Machine-learning estimates, not calculations

C on N's site next to Sr on Ga's site in wurtzite GaN was studied in surrogate HSE06, where its binding energy (positive if they attract) (C_N(0) + Sr_Ga(0) → C_N–Sr_Ga(0)) equals 0.84 eV. Within estimated HSE06, a Li atom at an interstitial site beside Si on the Hf site in monoclinic HfO2 is found to have a binding energy (positive if they attract) (Fermi level at mid-gap) of 0.9 eV.